These calculated values have been blurred a little, so none is exact

## alpha-quartz silicon dioxide in P3221, No. 154, H–B complex (H_i–B_Si)
approximate HSE06 hybrid DFT results
binding energy (positive if they attract) (B_Si(-1) + H_i(+1) → B_Si–H_i(0)): 2.81 eV

## α-quartz germanium oxide, interstitial Cr (Cr_i) diffusion, +3 charge state, unpaired electrons: 3
approximate r2SCAN meta-GGA results
migration barrier (along [0 0 1]): 0.47 eV

## 4H-SiC in P63mc, P on Si's site next to S on C's site
approximate HSE06 hybrid DFT results
binding energy (positive if they attract) (P_Si(+1) + S_C(+2) → P_Si–S_C(+3)): -1.53 eV

## beta-silicon nitride, C–B complex (CN–BSi)
approximate HSE06 hybrid DFT results
transition level above valence band (0/-1): 1.62 eV

## polar orthorhombic hafnium dioxide, interstitial Co (Co_i) diffusion, neutral, unpaired electrons: 1
approximate r2SCAN meta-GGA results
migration barrier (along [0 0 1]): 1.81 eV

## zinc blende gallium(III) arsenide in F-43m, No. 216, Li–N complex (Li_i–N_As)
approximate HSE06 hybrid DFT results
remark: the host may rearrange around N_As–Li_i(-1)
binding energy (positive if they attract) (N_As(0) + Li_i(+1) + 2 e⁻ → N_As–Li_i(-1)): 0.32 eV

## hexagonal gallium(III) nitride, P–Cd complex (PN–CdGa)
approximate HSE06 hybrid DFT results
remark: Cd_Ga–P_N(+5) can rearrange into a lower defect; Cd_Ga–P_N(+5) may not be converged; Cd_Ga–P_N(+4) can rearrange into a lower defect; Cd_Ga–P_N(+4) may not be converged; Cd_Ga–P_N can rearrange into a lower defect
transition level above valence band (+5/+4): 0.46 eV

## tetragonal zirconium oxide, interstitial Al (Al_i) diffusion, +3 charge state
approximate r2SCAN meta-GGA results
remark: 1 of the search's elastic bands or relaxations gave no result, which could hide a lower path; The r2SCAN search in 96 sites also met a path whose top is at only about 2.1 eV
migration barrier (within the (0 0 1) plane): 3.01 eV

## cuprite dicopper oxide, interstitial Al (Al_i) diffusion, +1 charge state
approximate r2SCAN meta-GGA results
remark: The r2SCAN search in the smaller supercell gave a path whose top lies 0.6 eV above this path's highest saddle in that same cell; r2SCAN's barrier changed by +0.35 eV from the smaller supercell to the larger, so it may not be converged in the cell's size; In r2SCAN a form with the displaced host atom further from the guest, or the host further rearranged, lies up to 0.2 eV below the lowest compact form
migration barrier (in all three dimensions): 0.81 eV

## α-Al2O3 in R-3c, Y on Al's site next to interstitial O
approximate HSE06 hybrid DFT results
binding energy (positive if they attract) (Y_Al(0) + O_i(0) → Y_Al–O_i(0)): 0.83 eV

## zinc blende SiGe, O–vacancy complex (O_i–Va_Ge), ordered arrangement of the alloy atoms
approximate HSE06 hybrid DFT results
remark: v_Ge–O_i can rearrange into a lower defect; v_Ge(0) can rearrange into a lower defect
binding energy (positive if they attract) (between neutral defects): 2.54 eV

## silicon-I, H–Pt complex (H_i–Pt_Si)
approximate HSE06 hybrid DFT results
binding energy (positive if they attract) (between neutral defects): 1.53 eV

## w-aluminum nitride, S–C complex (SN–CN)
approximate HSE06 hybrid DFT results
transition level below conduction band (+2/+1): 5.25 eV

## β-gallia, N–Ca complex (NO–CaGa)
approximate HSE06 hybrid DFT results
binding energy (positive if they attract) (Ca_Ga(-1) + N_O(+4) → Ca_Ga–N_O(+3)): 1.74 eV

## bcc molybdenum, migration of the In_Mo–Va_Mo pair
approximate r2SCAN meta-GGA results
migration barrier (in all three dimensions): 1.28 eV

## HfZrO4 in Pc, Ta on Hf's site next to a vacancy of Zr, an ordered alloy
approximate HSE06 hybrid DFT results
remark: the host may rearrange around Ta_Hf–v_Zr(0); Ta_Hf–v_Zr can rearrange into a lower defect; v_Zr(0) can rearrange into a lower defect; the host may rearrange around v_Zr(0); v_Zr can rearrange into a lower defect
binding energy (positive if they attract) (between neutral defects): 3.62 eV

## bixbyite indium sesquioxide, interstitial Hf (Hf_i) diffusion, +4 charge state
approximate r2SCAN meta-GGA results
remark: In r2SCAN a form with the displaced host atom further from the guest, or the host further rearranged, lies up to 0.9 eV below the lowest compact form
migration barrier (in all three dimensions): 1.21 eV

## germanium-I, F–Sn complex (F_i–Sn_Ge)
approximate HSE06 hybrid DFT results
transition level above valence band (+1/-1): -0.26 eV

## hexagonal La2O3 in P-3m1, Hf on La's site next to N on O's site
approximate HSE06 hybrid DFT results
remark: Hf_La–N_O(+5) may not be converged
transition level above valence band (+5/+3): 1.61 eV

## hexagonal boron nitride, O–N complex (ON–NB)
approximate HSE06 hybrid DFT results
transition level below conduction band (0/-1): 1.35 eV

## zinc blende indium(III) phosphide in F-43m, No. 216, Sn–Se complex (SnIn–SeP)
approximate HSE06 hybrid DFT results
binding energy (positive if they attract) (Se_P(+1) + Sn_In(+1) + e⁻ → Se_P–Sn_In(+1)): -0.54 eV